Q: What does ML-HSE06+D3 give for Mg3ZnTe4 in I-42m?
A: The formation energy from the elements is -0.87 eV atom⁻¹.